# Learned estimates of DFT results

When a N dopant on an O site in Tm3B5O12 (Pmna) is calculated with ML-HSE (remark: further charges may be stable; 4f levels left out), the E(+/0) - E_VBM is 0.88 eV. When a Sb dopant on a Sn site in SnSe2 (P-3m1) is calculated with ML-r2SCAN+rVV10 with HSE06 band edges (remark: further charges may be stable), the E(+/0) - E_VBM is 0.80 eV. We ran ML-r2SCAN with HSE06 band edges on antisite Li on the Ti sublattice in TlLiTiS3 (Pnma) (remark: further charges may be stable) and found that its E(+/0) - E_VBM is 0.28 eV. We ran ML-HSE on interstitial K in RbK2Cu3As2 (R-3m) (remark: further charges may be stable) and found that its E(+/0) - E_VBM is 1.78 eV. We ran ML-r2SCAN with HSE06 band edges on a F dopant on an O site in Ruddlesden–Popper Ba3Zr2O7 (remark: further charges may be stable) and found that its E(+/0) - E_VBM is 4.69 eV. When an In dopant on a Cd site in ordered Mg0.25Cd0.75Te (P-43m) is calculated with ML-HSE (remark: further charges may be stable), the E(+/0) - E_VBM is 1.96 eV. We ran ML-DD-RSH-CAM on the O self-interstitial in K3Sc2RhO6 (C2/m) (remark: further charges may be stable) and found that its E(+/0) - E_VBM is 1.30 eV. We ran ML-r2SCAN with HSE06 band edges on a Se dopant on a P site in Na3In3P4 (F-43m) (remark: further charges may be stable) and found that its E(+/0) - E_VBM is 1.22 eV. When the P vacancy in Al3In2Ga10P15 (P-421c) is calculated with ML-r2SCAN+rVV10 with HSE06 band edges (remark: further charges may be stable), the E(+/0) - E_VBM is 1.19 eV. When Ho on Ca's site in Ca2SiO4 (P21/c) is calculated with ML-r2SCAN with HSE06 band edges (remark: further charges may be stable; 4f levels left out), the E(+/0) - E_VBM is 6.02 eV. When Sb on Mg's site in MgZn3S4 (P-43m) is calculated with ML-HSE (remark: further charges may be stable), the E(+/0) - E_VBM is 2.57 eV. We ran ML-HSE on a Si dopant on a N site in Ca3AlN3 (P21/c) (remark: further charges may be stable) and found that its E(+/0) - E_VBM is 1.24 eV.